Approximate values from a learned model for possibly hypothetical materials (not simulated directly)

ML-DFT-r2SCAN run on Sc2VPd5B2 [P4/mbm, tetragonal] finished: unscreened plasma energy (minimum over polarisation directions) = 2.00 eV
ML-DFT-r2SCAN run on BaLa2In [P4/mmm, tetragonal] finished: unscreened plasma energy (minimum over polarisation directions) = 1.94 eV
ML-DFT-r2SCAN run on Ir2Zn2Al3 [C2/m, monoclinic] finished: unscreened plasma energy (minimum over polarisation directions) = 3.72 eV
ML-DFT-r2SCAN run on Pd2Ag3Cu4 [C2/m, monoclinic] finished: unscreened plasma energy (minimum over polarisation directions) = 6.42 eV
ML-DFT-r2SCAN run on Y6C2TeSe3 [C2/m, monoclinic] finished: unscreened plasma energy (minimum over polarisation directions) = 2.18 eV
ML-r2SCAN+U run on SrCrO3 [P63/mmc, hexagonal] finished: unscreened plasma energy (minimum over polarisation directions) = 0.94 eV
ML-DFT-r2SCAN run on Ni3Zn [Cmmm, orthorhombic] finished: unscreened plasma energy (minimum over polarisation directions) = 5.49 eV
ML-DFT-r2SCAN run on Al3Re4Mo9Os8 [Im-3m, cubic] finished: unscreened plasma energy (minimum over polarisation directions) = 3.28 eV
ML-DFT-r2SCAN run on LaYNi4Ag4 [P4mm, tetragonal] finished: unscreened plasma energy (minimum over polarisation directions) = 3.16 eV
ML-DFT-r2SCAN run on NbV6W2 [P-3m1, trigonal] finished: unscreened plasma energy (minimum over polarisation directions) = 4.09 eV
ML-DFT-r2SCAN run on ZrV5 [P-1, triclinic] finished: unscreened plasma energy (minimum over polarisation directions) = 2.31 eV
ML-DFT-r2SCAN run on Zr3CrRh3Si2 [P-62m, hexagonal] finished: unscreened plasma energy (minimum over polarisation directions) = 1.61 eV